Rough figures, taken from calculations and perturbed at random

Formula  Space group  System  Theory  Remark  Result
cubic GaAs  -  Ga on As's site next to interstitial H  approximate HSE06  -  position of the +1/0 level above the VBM -0.32 eV
Sc2O3  Ia-3  interstitial Cu diffusion, bixbyite, charge +2, unpaired electrons: 1  approximate r2SCAN  -  migration barrier (in all three dimensions) 0.04 eV
wurtzite AlN  -  O at a site normally held by N next to the Ge-on-Al substitution  approximate HSE06  -  (0/-2) level measured from the valence band maximum 5.53 eV
monoclinic HfO2  -  S_O-Cu_i complex  approximate HSE06  a level of S_O–Cu_i may be missing  binding energy (positive if they attract) (between neutral defects) 0.76 eV